# Learned estimates of DFT results (not simulated directly)

According to an ML model of the study of a defect (r2SCAN+rVV10, against HSE06's band edges), a Ni-for-In substitution in In2Ba4Te2Se5 [P4/mbm] (remark: further charges may be stable) has a defect's formation energy in mid-gap, under the growth that favours it of 0.61 eV.

According to an ML model of the study of a defect (r2SCAN+rVV10, against HSE06's band edges, with one trapped carrier's self-interaction removed), interstitial H in K3AgSn3Se8 [P4/nbm] (remark: further charges may be stable) has a defect's formation energy in mid-gap, under the growth that favours it of 1.37 eV.

According to ML-DFT-r2SCAN, GaFe4Co3Ge8 [I4/mmm] has a plasma frequency of 2.47 eV.

According to ML-r2SCAN+U and HSE06, NiCdF5 [C2/c] has an electronic permittivity of 2.72.

At the ML-r2SCAN with hybrid band edges level, the a-Be0.9Zr0.1O1.75N0.44/InGaAs2 insulator-semiconductor interface (remark: a learned potential made the glass; this method failed a lab check) shows an electron barrier of 2.79 eV.

At the ML-DFT-r2SCAN level, Ga4Mg2Bi3 [P3m1] shows a plasma frequency of 4.09 eV.

At the ML-DFT-r2SCAN level, PtSi on In2AsP(110) shows an interface energy of 0.65 J/m².

At the ML-DFT-r2SCAN level, a-ZrO2 with a crystalline Nb3W metal gate (remark: a learned potential made the glass; this method failed a lab check) shows an effective work function of 3.72 eV.